The ML-estimated formation enthalpy per atom associated with K4O3 is -1.31 eV/atom.